Calculated results with some random noise added

| Formula | Space group | System | Functional | Remark | Result |
|---|---|---|---|---|---|
| Hf0.5Zr0.5O2 in hafnia's polar orthorhombic form, with Hf and Zr in alternate (001) planes | - | tungsten atom occupying a hafnium site next to yttrium replacing a hafnium atom | approximate HSE06 | - | binding energy (positive if they attract) (W_Hf(-1) + Y_Hf(-1) → W_Hf–Y_Hf(-2)) -0.1 eV |
| diamond cubic Si | - | Ga_Si-Te_Si complex | approximate HSE06 | - | binding energy (positive if they attract) (Fermi level at mid-gap) 1.15 eV |
| m-ZrO2 | - | substitutional Ca on the Zr sublattice next to a Ca atom occupying a Zr site | approximate HSE06 | the host may rearrange around Ca_Zr–Ca_Zr(0); the host may rearrange around Ca_Zr(0) | binding energy for all-neutral constituents 0.13 eV |
| monoclinic HfO2 | - | single Nb atom replacing Hf as a nearest neighbour of Mg occupying one Hf site | approximate HSE06 | - | association energy for Mg_Hf(-2) + Nb_Hf(+1) → Mg_Hf–Nb_Hf(-1) 0.48 eV |
| 2H-AlN | - | Li_Al-S_N pair | approximate HSE06 | - | pair binding energy at total charge +2 1.35 eV |
| beta-Ga2O3 | C2/m | Ti_Ga-H_i complex | approximate HSE06 | - | equilibrium binding energy at mid-gap -0.18 eV |
| antiferrodistortive SrTiO3 | - | substitutional Na on the Sr site with H at an interstitial site as its nearest neighbour | approximate HSE06 | sensitive to the host's soft mode; the perfect host can distort, which the reference lacks | energy gain upon Na_Sr(-1) + H_i(+1) → Na_Sr–H_i(0) 0.06 eV |
| α-GaN | - | Sc at a site normally held by Ga directly beside a single Li interstitial | approximate HSE06 | - | neutral binding energy 0.51 eV |
| 3C-SiC | - | C monovacancy in the first coordination shell of an empty C lattice site | approximate HSE06 | - | binding energy (positive if they attract) (Fermi level at the valence band's top) -1.44 eV |
| beta-Si3N4 | - | one Ge atom in place of a host Si atom next to the Mg_Si substitutional defect | approximate HSE06 | Ge_Si–Mg_Si(-2) is lower with its parts further apart | binding energy at E_F = mid-gap -0.12 eV |
| θ-Al2O3 | - | Si on Al's site next to Si on Al's site | approximate HSE06 | - | defect-pair binding energy for Si_Al(-1) + Si_Al(-1) → Si_Al–Si_Al(-2) 1.53 eV |
| crystalline InGaZnO4, with Ga and Zn ordered in rows | - | Mg_Zn-N_O pair | approximate HSE06 | Mg_Zn–N_O(+5) has rearranged away from the named sites; Mg_Zn–N_O(+5) may not be converged; N_O(+5) may not be converged | binding energy for Mg_Zn(0) + N_O(+5) → Mg_Zn–N_O(+5) -0.31 eV |
| rhombohedral perovskite LaAlO3 | - | substitutional Mg on the Al sublattice paired with a V_La vacancy | approximate HSE06 | the host may rearrange around Mg_Al–v_La(0) | energy released by the reaction Mg_Al(0) + v_La(0) → Mg_Al–v_La(0) 1.59 eV |
| h-BN | - | B_N-Mg_B complex | approximate HSE06 | - | defect-pair binding energy for B_N(0) + Mg_B(-1) → B_N–Mg_B(-1) 2.28 eV |
| alpha-quartz SiO2 | P3221 | Al_Si-As_Si pair | approximate HSE06 | - | binding energy of the pair in charge state -2 -1.18 eV |
| orthorhombic Si2N2O | - | N on the O sublattice paired with a single O vacancy at nearest-neighbour distance | approximate HSE06 | - | fixed-charge binding energy for N_O(0) + v_O(+2) → N_O–v_O(+2) 0.19 eV |